The following values are all machine-learning estimates of the named functional's results, rather than calculations or measurements. Some random noise has been added.

Applied to As on the Hf sublattice adjacent to substitutional W on the Hf site in HfZrO4, ML-estimated HSE06 gives the neutral complex binding energy as 5.3 eV.
If you need the complex binding energy (sum of the two neutral formation energies minus that of the neutral pair) for the nearest-neighbour configuration of a single Ni interstitial and Sb occupying one P site in zinc-blende GaP, ML-estimated HSE06 gives about -0.1 eV.
If ML-estimated HSE06 is used for an extra Co atom between lattice sites with an interstitial Pd atom as its nearest neighbour in zinc-blende AlAs (remark: all defects neutral), the resulting defect-pair binding energy is 1.0 eV.
As for the 1NN complex of the Ba_Zn substitutional defect with In substituting for Zn in ZnSe (F-43m), the neutral-pair binding energy (positive when the pair is more stable than its separate neutral parts) with ML-estimated HSE06 comes out at 0.9 eV.
The pair binding energy (neutral charge states, negative if unbound) for fluorite CaF2 with the Cl-on-F substitution sitting right next to the Si-on-F substitution, according to ML-estimated HSE06, is -0.3 eV.
Evaluating the neutral binding energy (referenced to the two isolated neutral defects, positive if pairing is favoured) for the Zr interstitial and S at a site normally held by O side by side in SrTiO3 with ML-estimated HSE06 gives 0.7 eV.
The ML-estimated HSE06 value of the pairing energy (isolated neutral defects minus neutral pair, positive if bound) for a single Ni interstitial next to W on the Hf sublattice in monoclinic HfO2 is 3.6 eV.
Entry for Sb substituting for Se with Cr at an interstitial site as its nearest neighbour in bulk 2H-WSe2 (remark: all defects neutral): ML-estimated HSE06 pairwise binding energy = 0.8 eV.
In the case of one Au atom in an interstitial position adjacent to a single Co interstitial in Hf0.5Zr0.5O2 in hafnia's polar orthorhombic form, with Hf and Zr in alternate (001) planes, the pair stabilization energy (energy saved by combining two neutral defects into a neutral complex) from ML-estimated HSE06 is 2.8 eV.
